Estimates for ideal, clean interfaces

Task: estimate the ML-predicted r2SCAN+rVV10 result for cubic CdSe(110) covered by Bi2O2Te(103).
Answer: work of interfacial separation 0.62 J/m²

Task: estimate the ML-predicted r2SCAN+rVV10 result for YbIn(111) covered by CoSi2(110).
Answer: work of interfacial separation 2.53 J/m²

Q: What does ML-predicted r2SCAN+rVV10 give for TiGa3(112) covered by Nb5B6(010)?
A: The work of interfacial separation is 3.79 J/m².

Task: estimate the ML-predicted r2SCAN+rVV10 result for P42/mnm CoGa3(001) on F-43m HfPdSn(100) (remark: this method failed a lab check: work of separation).
Answer: work of interfacial separation 3.03 J/m²